Surrogate-model predictions

- Fm-3m GeTe(111) deposited on R-3 Y6WO12(10-11): surrogate r²SCAN+rVV10 ideal work of separation (W_sep) 1.17 J/m2
- Pm-3m Ni3Ge(100) deposited on P63/mmc Co(0001): surrogate r²SCAN+rVV10 ideal work of separation (W_sep) 4.51 J/m2
- Fm-3m ScSb(100) deposited on P-6m2 WC(11-20): surrogate r²SCAN+rVV10 ideal work of separation (W_sep) 2.24 J/m2
- Fm-3m Al(111) deposited on Pnma GdScO3(110): surrogate r²SCAN+rVV10 (remark: this method failed a lab check: work of separation) ideal work of separation (W_sep) 1.37 J/m2
- P4/mmm MnIr(110) deposited on F-43m ScPtSb(110): surrogate r²SCAN+rVV10 (remark: this method failed a lab check: work of separation) ideal work of separation (W_sep) 3.19 J/m2
- P6422 TaSi2(0001) deposited on P4/mmm TiAl(101): surrogate r²SCAN+rVV10 ideal work of separation (W_sep) 4.45 J/m2
- Pnma Pt2Ge3(001) deposited on Pnma NiGe(001): surrogate r²SCAN+rVV10 ideal work of separation (W_sep) 3.24 J/m2
- Ca(111) on SrVO3(110) (cubic perovskite structure): surrogate r²SCAN+rVV10 (remark: this method has passed no lab check, and failed one on pairs that react) separation work 1.94 J/m2
- Pm-3n V3Ge(100) deposited on R-3 BaSnF6(01-12): surrogate r²SCAN+rVV10 (remark: this method failed a lab check: work of separation) ideal work of separation (W_sep) 1.51 J/m2
- P-6m2 WC(11-20) on Fm-3m NiSi2(111): surrogate r²SCAN+rVV10 ideal work of separation (W_sep) 3.26 J/m2
- I41/a HfGeO4(001) deposited on Cmmm CdUO4(010): surrogate r²SCAN+rVV10 ideal work of separation (W_sep) 1.03 J/m2
- P6/mmm NbAu2(11-20) deposited on P-4m2 AlInAs2(001) [zincblende (100)]: surrogate r²SCAN+rVV10 (remark: this method failed a lab check: work of separation) ideal work of separation (W_sep) 1.71 J/m2